{"formula": "film of Nb₃Al on amorphous HfSiO₄", "xc": "ML-r2SCAN", "remark": "a learned potential made the glass", "unrelaxed work of separation [J/m²]": 1.54}
{"formula": "film of crystalline MoWN₂ on amorphous SiO₂", "xc": "ML-r2SCAN", "remark": "a learned potential made the glass", "unrelaxed work of separation [J/m²]": 1.12}
{"formula": "crystalline Ru3Ir on amorphous HfO2 with 2 O/nm² between them", "xc": "ML-r2SCAN", "remark": "a learned potential made the glass", "unrelaxed work of separation [J/m²]": 1.67}
{"formula": "film of AlRh on amorphous ZrO₂", "xc": "ML-r2SCAN", "remark": "a learned potential made the glass", "unrelaxed work of separation [J/m²]": 2.08}
{"formula": "film of crystalline W₃MoC₄ on amorphous Al₂O₃, with 2 O/nm² at the interface", "xc": "ML-r2SCAN", "remark": "a learned potential made the glass", "unrelaxed work of separation [J/m²]": 1.96}
{"formula": "film of crystalline Nb₃Ta on amorphous HfSiO₄, with 4.5 O/nm² at the interface", "xc": "ML-r2SCAN", "remark": "a learned potential made the glass", "unrelaxed work of separation [J/m²]": 1.68}
{"formula": "film of largely disordered Pt₃Sr on amorphous ZrO₂", "xc": "ML-r2SCAN", "remark": "a learned potential made the glass", "unrelaxed work of separation [J/m²]": 2.67}
{"formula": "film of Ta₃Bi on amorphous ZrO₂", "xc": "ML-r2SCAN", "remark": "a learned potential made the glass", "unrelaxed work of separation [J/m²]": 0.85}